ML estimates for possibly hypothetical materials (not calculations)

ML-DFT-r2SCAN predicts that a neutral Au vacancy in AlZnAu8 (#62) (gold-rich environment) has a change of net moment of 0.0 μB.